Within ML-r2SCAN meta-GGA, Sc2NiSb2 (P-4m2) is found to have a r.m.s. Fermi speed of 3.12 ×10⁵ m/s.
Within ML-r2SCAN meta-GGA, YAg6Ga2 (P4/mmm) is found to have a r.m.s. Fermi speed of 7.46 ×10⁵ m/s.
Within ML-r2SCAN meta-GGA, KRbBa2GaGe2 (Pmn21) is found to have a r.m.s. Fermi speed of 2.98 ×10⁵ m/s.
TaCu4Zn5 (Im-3m) was studied in ML-r2SCAN meta-GGA, where its r.m.s. Fermi speed equals 7.25 ×10⁵ m/s.
MnNiPt4 (Cmmm) was studied in ML-r2SCAN meta-GGA, where its r.m.s. Fermi speed equals 5.00 ×10⁵ m/s.
Sc2MgBi (P4/mmm) was studied in ML-r2SCAN meta-GGA, where its r.m.s. Fermi speed equals 4.41 ×10⁵ m/s.
CoRh9Ni2 (P4/mmm) was studied in ML-r2SCAN meta-GGA, where its r.m.s. Fermi speed equals 3.96 ×10⁵ m/s.
Ca4ZnGa9Ag15 (P21/m) was studied in ML-r2SCAN meta-GGA, where its r.m.s. Fermi speed equals 6.80 ×10⁵ m/s.
Within ML-r2SCAN meta-GGA, Y9Cu5Sn4Ir2Au9 (C2/m) is found to have a r.m.s. Fermi speed of 4.17 ×10⁵ m/s.
Within ML-r2SCAN meta-GGA, Sn3In4 (R-3m) is found to have a r.m.s. Fermi speed of 12.0 ×10⁵ m/s.
Mg8ScAs3Se4 (Pm-3m) was studied in ML-r2SCAN meta-GGA, where its r.m.s. Fermi speed equals 6.06 ×10⁵ m/s.
Li2PdCl5 (Cmcm) was studied in ML-r2SCAN+rVV10, where its r.m.s. Fermi speed equals 8.8 ×10⁵ m/s.
Ni2CoPt2 (C2/m) was studied in ML-r2SCAN meta-GGA, where its r.m.s. Fermi speed equals 4.08 ×10⁵ m/s.
Y3Ni4Si4 (Immm) was studied in ML-r2SCAN meta-GGA, where its r.m.s. Fermi speed equals 3.77 ×10⁵ m/s.
Within ML-r2SCAN meta-GGA, VIr (Cmcm) is found to have a r.m.s. Fermi speed of 3.19 ×10⁵ m/s.
Mg8Ga16FeRu7 (Pm) was studied in ML-r2SCAN meta-GGA, where its r.m.s. Fermi speed equals 3.40 ×10⁵ m/s.
Within ML-r2SCAN meta-GGA, Sm2MgSi2 (P4/mbm) is found to have a r.m.s. Fermi speed of 4.38 ×10⁵ m/s.
Within ML-r2SCAN meta-GGA, Zn4Sr3 (Immm) is found to have a r.m.s. Fermi speed of 4.65 ×10⁵ m/s.
Ir4SZn5 (P21/m) was studied in ML-r2SCAN meta-GGA, where its r.m.s. Fermi speed equals 5.27 ×10⁵ m/s.
Sc6Mn4Ga12Ir3Pd18Rh2 (I4mm) was studied in ML-r2SCAN meta-GGA, where its r.m.s. Fermi speed equals 3.88 ×10⁵ m/s.
Within ML-r2SCAN meta-GGA, ScV3Ru4 (Im-3m) is found to have a r.m.s. Fermi speed of 3.31 ×10⁵ m/s.
Sc6Pt5Sn (P2/m) was studied in ML-r2SCAN meta-GGA, where its r.m.s. Fermi speed equals 4.89 ×10⁵ m/s.
Within ML-r2SCAN meta-GGA, RhMnSi2 (P21/m) is found to have a r.m.s. Fermi speed of 3.07 ×10⁵ m/s.
MnFeSn2 (Pccm) was studied in ML-r2SCAN meta-GGA, where its r.m.s. Fermi speed equals 5.04 ×10⁵ m/s.